# Values estimated by a neural network for real and hypothetical materials (not simulated directly)

formula & symmetry & method & remark & result \\
\hline
I41/a BaMoO4(001) on Pbam Ca2SnO4(010) & - & ML-r2SCAN+rVV10 & this method failed a lab check & ideal work of separation (W$_{sep}$) 1.2 J/m2 \\
triclinic C$_{12}$H$_{20}$HfN$_{10}$O$_6$ & P$\bar{1}$, #2 & ML-r2SCAN+rVV10 & - & electron band mass 12 m0 \\
C(111) (Fd$\bar{3}$m)/Bi$_2$SiO$_5$(100) (Cmc2$_1$) & - & ML-r2SCAN+rVV10 with HSE06 band edges & - & valence band lineup (C measured from Bi$_2$SiO$_5$) 0.9 eV \\
Cs2MgTe2 & P42/mcm & ML-r2SCAN+rVV10, quasi-harmonic to first order & - & average linear CTE at 300 K (r2SCAN) 25 ppm/K \\